Approximate values from a learned model for materials that may not exist (not calculations).

Compound & Symmetry & System & Theory & Result \\
\hline
PdSn4S3 & Pm & (011) surface & ML-DFT (r2SCAN) & adsorption energy of O by r2SCAN 0.54 eV \\
Sm2K9Ga3(001) surface & I4/mmm, no. 139 & - & ML-DFT (r2SCAN) & adsorption energy of O by r2SCAN -1.83 eV \\
TiSi2NiPd2(210) surface & Pnma, no. 62 & - & ML-RPBE & adsorption energy of O by RPBE -1.27 eV \\
Ta2NiFe(11-1) surface & P1, no. 1 & - & an ML model of the study of adsorption in HSE06+D4 (starting from r2SCAN's structures) & adsorption energy of H by HSE06+D4 -1.18 eV \\